Surrogate-model predictions

1. diamond cubic Si [Fd-3m], interstitial Cr next to interstitial Mn: ML-predicted HSE06 hybrid DFT (remark: shallow levels aren't counted) double donor level (2+/+) above Ev 0.37 eV
2. 4H-SiC [P63mc], C on Si's site next to Re on Si's site: ML-estimated HSE06 hybrid DFT association energy (isolated defects minus complex) for C_Si× + Re_Si′ -> (C_Si–Re_Si)′ 0.4 eV
3. polar orthorhombic HfO2 [Pca21], Mg-on-Hf substitution neighboring the O self-interstitial: surrogate HSE06 hybrid DFT association energy (isolated defects minus complex) for Mg_Hf× + O_i× -> (Mg_Hf–O_i)× 1.59 eV
4. wurtzite GaN [P63mc], Lu-on-Ga substitution neighboring an Y-on-Ga substitution: ML-predicted HSE06 hybrid DFT association energy (isolated defects minus complex) for Lu_Ga× + Y_Ga× -> (Lu_Ga–Y_Ga)× -0.07 eV